| Compound | Space group | System | Theory | Remark | Result |
|---|---|---|---|---|---|
| Pt₆Mg₆SrBa₂ | P6₃/mmc | - | ML-r²SCAN | - | resistivity at 300 K 23.7 μΩ cm |
| Os3Ta | Pm-3n | (210) surface | ML-r²SCAN | - | surface energy 3.03 J/m² |
| NpMgLi₂Se₄ | P2/m | - | ML-r2SCAN+rVV10 | - | mean linear thermal expansion at 300 K 20.8 ppm/K |
| Sc₄Ra₃O₉ | R-3m | at 300 K | ML-r²SCAN | - | isotopically pure lattice thermal conductivity 2.76 W/(m K) |
| LiGe₂F₄ | Fd-3m | - | ML-r²SCAN | - | estimated band gap 0.00 eV |
| Sn₃Bi₂Se₆ | Pnma | vacancy on the selenium sublattice (V_Se), in the growth that favours it most | ML-r2SCAN+rVV10 with HSE06 band edges | further charges may be stable | formation energy with Fermi level in mid gap 0.87 eV |
| ZnTiRu₂ | P4/mmm | - | ML-r²SCAN | - | plasma frequency 5.66 eV |
| Y₂Ir(101) surface | P4/mmm | - | ML-r²SCAN | - | work function 2.98 eV |
| orthorhombic PtO₂(110)/scheelite-type CaZnF₄(001) junction | - | - | ML-r2SCAN+rVV10 | this method failed a lab check | work of separation 1.34 J/m² |
| TaNbO5 | Pnma | (101) surface, from the bulk band edges | ML-HSE | - | ionization potential 9.62 eV |
| MgHgSe2 | P3m1 | As on Se's site, in the growth that favours it most | ML-r2SCAN+rVV10 with HSE06 band edges | further charges may be stable | formation energy with Fermi level in mid gap 1.23 eV |
| CdDyNaSe₃(011) surface | Cmcm | - | ML-r2SCAN+rVV10 | - | surface energy 0.50 J/m² |
| TaSc₄N₅ | Immm | - | ML-r²SCAN | - | resistivity at 300 K 37.9 μΩ cm |
| non-crystalline Al₁₅S₁₈Se₆₇ | - | - | ML-r2SCAN with HSE06's shift | a learned potential made the glass; this method failed a lab check | estimated Tauc gap 1.45 eV |
| GaP0.25Sb0.75/Al0.125Ga0.875As on GaAs(001) | - | - | ML-HSE06+SOC | this method failed a lab check | electron barrier from the first layer into the second -0.14 eV |
| non-crystalline As₂₅Ge₅Se₇₀ | - | - | ML-r2SCAN+rVV10 | a learned potential made the glass | Young's modulus 13.7 GPa |